Machine-learning estimates, not calculations

ML-r2SCAN+rVV10 predicts that a tetragonal HfH2(101)/hexagonal Ru(10-10) stack has a work of separation of 4.07 J m⁻².